Estimated by a model fitted to DFT

- alpha-quartz SiO2, Ba_Si-Zr_Si pair: ML-HSE06 fixed-charge binding energy for Ba_Si(+1) + Zr_Si(0) → Ba_Si–Zr_Si(+1) 0.9 eV
- beta-Ga2O3, nearest-neighbor pair of an extra, interstitial oxygen atom and beryllium in place of one gallium atom: surrogate HSE06 (remark: shallow levels aren't counted) ε(+1/0) above the valence band maximum 1.02 eV
- GaN [P63mc], Au in interstitial configuration [-1], wurtzite: ML-estimated r2SCAN activation energy for migration 0.81 eV
- ZrO2 [P42/nmc], Ti migration by the vacancy mechanism, tetragonal, on Zr's site, paired with a vacancy of Zr, charge -4: ML-HSE06 hopping barrier for long-range diffusion 3.02 eV